Machine-learning estimates, not calculations

## Ni, O(Ni) diffusing via V(Ni), fcc
surrogate r2SCAN results
migration barrier: 0.96 eV

## SiC [F-43m], W migration by the vacancy mechanism, 3C, on C's site, paired with a vacancy of C, charge +1
ML-r2SCAN results
long-range migration barrier: 5.16 eV

## GaN [P63mc], Ta atom at an interstitial site [+5], wurtzite
ML-estimated HSE06 results
migration barrier: 1.87 eV

## Si3N4 [P63/m], migration of interstitial arsenic, β-phase, charge +3
estimated r2SCAN results
migration barrier: 0.3 eV

## ZnSe [F-43m], C migration by the interstitial mechanism, zinc-blende, charge 0
ML-r2SCAN results
migration barrier: 0.96 eV

## ZrO2 [P42/nmc], +4 state of C_int, tetragonal
estimated r2SCAN results
migration energy: 1.43 eV

## zinc-blende ZnTe, Ta(i) carrying total charge +4
ML-predicted r2SCAN results
migration barrier: 1.59 eV

## Al2O3 [C2/m], migration of interstitial I, θ-phase, charge -1
surrogate r2SCAN results
hopping barrier for long-range diffusion: 1 eV

## BeO, F_O-V_O pair with charge +1, wurtzite
ML-estimated HSE06 results
energy barrier for diffusion (excluding formation): 4.83 eV

## α-quartz SiO2, +3 state of N substituting O and migrating via a O vacancy
surrogate r2SCAN results
migration energy: 3.12 eV

## In2O3, -1 state of the P interstitial, bixbyite
ML-estimated r2SCAN results
activation energy for migration: 1.68 eV

## bcc Ta, Ta-site In with an adjacent Ta vacancy
estimated r2SCAN results
long-range migration barrier: 0.97 eV

## rhombohedral LiTaO3, Si interstitial with charge +4
estimated r2SCAN results
energy barrier for diffusion (excluding formation): 2.73 eV

## GeO2 [P42/mnm], interstitially diffusing B, q = +1, rutile
ML-r2SCAN results
activation energy for migration: 1.36 eV

## zinc-blende BAs, Zr substituting B and migrating via a B vacancy [0]
ML-HSE06 results
activation energy for migration: 4.22 eV

## GaAs [F-43m], vacancy-mediated F diffusion, zinc-blende, on As's site, paired with a vacancy of As, charge +3
estimated HSE06 results
migration enthalpy: 2.31 eV